Rough figures, taken from calculations and perturbed at random.

Within approximate DFT-HSE06, the E_mig for 3D diffusion for migration of the He interstitial in cubic In2O3 (Ia-3, cubic, bixbyite, charge state 0) comes to 1.19 eV.
In this work, the E_mig for 3D diffusion for Vac_O-mediated Cl_O diffusion in cubic Y2O3 (Ia-3, cubic, bixbyite, charge state +3) at the approximate DFT-HSE06 level is about 1.79 eV.
For reference, the approximate DFT-r2SCAN E_mig along [0 0 1] for migration of the O interstitial in hexagonal Ru (P6_3/mmc, hexagonal, hcp) is about 1.2 eV.
With approximate DFT-HSE06, the E_mig along [0 0 1] for migration of the Cl interstitial in trigonal GeO2 (P3_121, trigonal, α-quartz, charge state -1) is 0.7 eV.
As for Vac_Rh-mediated Mn_Rh diffusion in cubic Rh (Fm-3m, cubic, fcc), the E_mig for 3D diffusion with approximate DFT-r2SCAN comes out at about 1.99 eV.
In the approximate DFT-r2SCAN description of migration of the N interstitial in cubic TiC (Fm-3m, cubic, rock-salt), the E_mig for 3D diffusion is about 2.7 eV.
For migration of the Hf interstitial in hexagonal SiC (P6_3mc, hexagonal, 4H, charge state 0) (remark: The lowest form's or the saddle's largest moves, in the smaller cell and then in HSE06, add up to over 0.8 Å, so HSE06's value is less sure), we find the approximate DFT-HSE06 migration barrier within the (0 0 1) plane to be 1.88 eV.
